Estimates for ideal, clean interfaces

Crystal & Method & Remark & Result \\
\hline
film of TiGa$_3$ (101) on Pt$_2$Ge (11-21) & ML-r2SCAN+rVV10 & - & work of interfacial separation 3.07 J m⁻² \\
film of InAs (100) on Ba$_3$P$_4$ (110) & ML-r2SCAN+rVV10 & - & work of interfacial separation 1.03 J m⁻² \\
Fd-3m LaRh2(100) on I-4 ZnGa2Se4(100) & ML-r2SCAN+rVV10 & this method failed a lab check: work of separation & work of interfacial separation 2 J m⁻² \\
film of ThN (100) on HfO$_2$ (001) [Pbca] & ML-r2SCAN+rVV10 & this method failed a lab check: work of separation & work of interfacial separation 2.66 J m⁻² \\
film of YGe$_3$ (001) on RbSmS$_2$ (0001) & ML-r2SCAN+rVV10 & this method failed a lab check: work of separation & work of interfacial separation 0.29 J m⁻² \\
film of Si (111) on HgCdTe$_2$ (001) [zincblende (100)] & ML-r2SCAN+rVV10 & - & work of interfacial separation 1.33 J m⁻² \\
film of CoSi$_2$ (111) on Li$_2$O (111) & ML-r2SCAN+rVV10 & this method failed a lab check: work of separation & work of interfacial separation 0.56 J m⁻² \\
film of SrTl (100) on SrHBr (001) & ML-r2SCAN+rVV10 & this method failed a lab check: work of separation & work of interfacial separation 0.41 J m⁻² \\
film of Ag (111) on Nb$_2$C (100) & ML-r2SCAN+rVV10 & - & work of interfacial separation 2.53 J m⁻² \\
film of Ta$_2$Si (211) on La$_2$O$_2$S (01-11) & ML-r2SCAN+rVV10 & this method failed a lab check: work of separation & work of interfacial separation 1.36 J m⁻² \\
film of CuGaS$_2$ (110) on rhombohedral Al$_2$O$_3$ (0001) & ML-r2SCAN+rVV10 & - & work of interfacial separation 0.5 J m⁻² \\
film of Ti$_3$InN (100) on Nd$_2$S$_3$ (101) & ML-r2SCAN+rVV10 & this method failed a lab check: work of separation & work of interfacial separation 1.78 J m⁻² \\
film of SrPd$_2$ (110) on LaCuO$_3$ (11-20) & ML-r2SCAN+rVV10 & - & work of interfacial separation 2.56 J m⁻² \\
film of TmAu (110) on Sr$_4$As$_2$O (101) & ML-r2SCAN+rVV10 & this method failed a lab check: work of separation & work of interfacial separation 1.23 J m⁻² \\
P4/mmm PdHg(101) on R-3c Ga2O3(01-12) & ML-r2SCAN+rVV10 & this method failed a lab check: work of separation & work of interfacial separation 0.97 J m⁻² \\
P4/nmm LaOF(100) on P-4m2 HgCdTe2(100) [zincblende (110)] & ML-r2SCAN+rVV10 & - & work of interfacial separation 0.44 J m⁻² \\
film of Pd$_4$S (110) on Ir (111) & ML-r2SCAN+rVV10 & - & work of interfacial separation 4.04 J m⁻² \\
film of Ni$_2$Si (001) on Rb$_2$Te (111) & ML-r2SCAN+rVV10 & this method failed a lab check: work of separation & work of interfacial separation 0.7 J m⁻² \\
film of Cu$_6$Sn$_5$ (001) on Ir (100) & ML-r2SCAN+rVV10 & - & work of interfacial separation 4.02 J m⁻² \\
film of Ti$_2$AlC (0001) on ZrPtGe (001) & ML-r2SCAN+rVV10 & - & work of interfacial separation 4.48 J m⁻² \\
film of Sn (101) on ThCl$_4$ (101) & ML-r2SCAN+rVV10 & this method failed a lab check: work of separation & work of interfacial separation 0.22 J m⁻² \\
film of Co$_2$Al$_9$ (001) on TmOI (001) & ML-r2SCAN+rVV10 & this method failed a lab check: work of separation & work of interfacial separation 0.46 J m⁻² \\
Ca (001)–NiSi (210) (MnP structure) interface & ML-r2SCAN+rVV10 & this method has passed no lab check, and failed one on pairs that react & work of separation (WoS) 2.47 J m⁻² \\
film of Fe$_3$Al$_2$Si$_4$ (001) on DyH$_2$ (111) & ML-r2SCAN+rVV10 & - & work of interfacial separation 2.39 J m⁻² \\
K (110)–NbC (001) (rock salt structure) interface & ML-r2SCAN+rVV10 & this method has passed no lab check, and failed one on pairs that react & work of separation (WoS) 0.74 J m⁻² \\
P63/mmc Zn(0001) on Pnnm Ti2Se(110) & ML-r2SCAN+rVV10 & - & work of interfacial separation 2.34 J m⁻² \\
film of Bi$_2$Ir$_2$O$_7$ (100) on IrO$_2$ (110) & ML-r2SCAN+rVV10 & - & work of interfacial separation 1.83 J m⁻² \\
F-43m CdS(100) on Fm-3m SrCl2(111) & ML-r2SCAN+rVV10 & - & work of interfacial separation 0.35 J m⁻² \\
film of SrY$_2$O$_4$ (001) on monoclinic HfO$_2$ (10-1) & ML-r2SCAN+rVV10 & - & work of interfacial separation 1.61 J m⁻² \\
film of Al (110) on Cu$_2$S (101) & ML-r2SCAN+rVV10 & this method failed a lab check: work of separation & work of interfacial separation 1.43 J m⁻² \\
film of Bi$_4$Se$_3$ (0001) on ZrSe$_2$ (0001) & ML-r2SCAN+rVV10 & this method failed a lab check: work of separation & work of interfacial separation 0.34 J m⁻² \\
film of Zr (0001) on RbAgO (110) & ML-r2SCAN+rVV10 & this method failed a lab check: work of separation & work of interfacial separation 3.03 J m⁻² \\